Machine-learning estimates, not calculations

{"formula": "tetragonal Ti4O5(100) on cubic GaAs(111)B", "xc": "ML-r2SCAN+rVV10", "remark": "this method failed a lab check: work of separation", "work of separation W_sep [J m-2]": 2.07}